Formula & Symmetry & Functional & Second-order elastic constant C66 [GPa] \\
\hline
TiBr4 & P21/c & ML-r2SCAN+rVV10 & 5 \\
Ba2Cu4BiAs3 & P-4m2, No. 115 & ML-DFT (r2SCAN) & 33 \\